Estimates from a network trained on simulations for possibly hypothetical materials (not calculations)

Ag2 Na1 P1 Se4 in I-42m, tetragonal, pair of Na_Ag and Ag_Na antisite defects, charge: 0 by ML-r2SCAN+rVV10 => formation energy of a pair of neighbouring anti-site defects 0.25 eV